formula & symmetry & case & functional & result \\
\hline
LuYCo$_2$C$_2$ & P4$_2$/mcm & (102) surface & ML-RPBE & E$_{ad}$ of H using RPBE -0.73 eV \\
Y$_2$Pt$_9$Cd$_3$ & Cmcm & (001) surface & ML-BEEF-vdW, on RPBE's structures & C adsorption energy (BEEF-vdW) 2.66 eV \\
GdAuSi & P$\bar{6}$2m & (11$\bar{2}$1) surface & ML-r2SCAN & E$_{ads}$ of H$_2$O (r2SCAN) -0.99 eV \\
Ce$_3$C$_2$N & P$\bar{3}$m1 & (0001) surface & ML-RPBE & E$_{ad}$ of H using RPBE -0.70 eV \\
ScPd$_6$Ge$_2$ & P4/mmm & (001) surface & an ML model of the study of adsorption in HSE06+D4 (starting from r²SCAN's structures) & COOH adsorption energy (HSE06+D4) -1.28 eV \\
Zr$_2$Mn$_3$Si & P6$_3$/mmc & (0001) surface & ML-RPBE & E$_{ad}$ of N using RPBE -1.86 eV \\
calcium nitride chloride & R$\bar{3}$m & (01$\bar{1}$8) surface & an ML model of the study of adsorption in HSE06+D4 (starting from r²SCAN+rVV10's structures) & adsorption energy of hydrogen from HSE06 with the D4 dispersion correction -0.11 eV \\
Ru2WO7 & Cmmm & (010) surface & ML-r2SCAN & E$_{ads}$ of OH (r2SCAN) 0.56 eV \\
Li2CdSnTe4 & I-4 & (100) surface & an ML model of the study of adsorption in HSE06+D4 (starting from r²SCAN's structures) & adsorption energy of chlorine from HSE06 with the D4 dispersion correction -0.60 eV \\
Fe$_3$Co$_3$Ag$_6$Pt$_6$Au$_2$ & Pmm2 & (100) surface & an ML model of the study of adsorption in HSE06 (starting from r²SCAN's structures) & HSE06 ΔE$_{ads}$(H) -0.45 eV \\
Co6SnTa & P-6m2 & (10-10) surface & ML-r2SCAN & r2SCAN-calculated fluorine adsorption energy ΔE_F -1.09 eV \\
bismuth ferrite & Pcca & (010) surface & an ML model of the study of adsorption in HSE06 (starting from r²SCAN's structures) & HSE06 ΔE$_{ads}$(S) 0.89 eV \\